Calculated results with some random noise added

## monoclinic HfO2 (space group P21/c), substitutional tin on the hafnium sublattice paired with interstitial lithium
approximate HSE06 results
+1/-1 thermodynamic level (from VBM): 3.89 eV

## zinc-blende InP, C on P's site next to P on In's site
approximate HSE06 results
transition level above valence band (0/-1): 1.07 eV

## zinc-blende CdTe, complex of the V_Cd defect and Ga occupying one Cd site at nearest-neighbour separation
approximate HSE06 results
+1/-1 level, VBM-referenced: 0.47 eV

## silicon, Zn on Si's site next to a vacancy of Si
approximate HSE06 results
transition level for -1/-2 relative to the VBM: 0.85 eV

## rutile SnO2, single Nb atom replacing Sn immediately neighbouring the Al-on-Sn substitution
approximate HSE06 results
location of ε(+1/0) above the valence band edge: -0.08 eV

## fluorite CaF2, complex of Y occupying one Ca site and one H atom in an interstitial position at nearest-neighbour separation
approximate HSE06 results
remark: the host may rearrange around Y_Ca–H_i(-1)
(0/-1) level measured from the valence band maximum: 9.06 eV

## α-quartz SiO2 (space group P3221), 1NN complex of Sn on the Si sublattice with substitutional C on the Si site
approximate HSE06 results
remark: the host may rearrange around C_Si–Sn_Si(-1)
0/-1 ionization level above the VBM: 5.48 eV

## rock-salt MgO, B_Mg substitutional defect with substitutional F on the O site as its nearest neighbour
approximate HSE06 results
remark: B_Mg–F_O can rearrange into a lower defect
0/-1 charge-state transition energy above the VBM: 6.6 eV

## wurtzite GaN (space group P63mc), Si substituting for Ga immediately neighbouring Mn at a site normally held by Ga
approximate HSE06 results
+2/+1 level, VBM-referenced: 0.44 eV

## Hf0.5Zr0.5O2 in hafnia's polar orthorhombic form, with Hf and Zr in alternate (001) planes, F in place of one O atom next to a vacancy on the O site
approximate HSE06 results
thermodynamic charge transition level (+2/+1) from the valence band: 3.52 eV

## 4H-SiC (space group P63mc), V_Si-O_i complex
approximate HSE06 results
remark: v_Si–O_i(0) can rearrange into a lower defect; v_Si–O_i can rearrange into a lower defect
+1/0 level relative to the VBM: 0.7 eV

## rhombohedral LaAlO3, magnesium substituting for aluminum paired with magnesium on the aluminum site
approximate HSE06 results
remark: the host may rearrange around Mg_Al–Mg_Al(0)
0/-2 ionization level above the VBM: 0.72 eV

## diamond, first-neighbour pair formed by N on the C sublattice and the As_C substitutional defect
approximate HSE06 results
energy of the +2/+1 transition above the valence band top: 2.57 eV